Estimated by a model fitted to DFT

## monoclinic HfO2, nearest-neighbor pair of a tellurium atom occupying an oxygen site and sodium replacing a hafnium atom
surrogate HSE06 results
binding energy (positive if they attract) (between neutral defects): 4.81 eV